Estimates from a network trained on simulations for materials that may not exist:

Formula & Symmetry & Functional & Mean atomic volume [Å^3/atom] \\
\hline
Y$_{4}$Zn$_{3}$Al & Pmmm & ML-r2SCAN meta-GGA & 23 \\